HfMgS3 (space group Pnma, no. 62) was studied in ML-DFT-r2SCAN, where its vibrational free energy (1000 K) equals -337 meV/atom.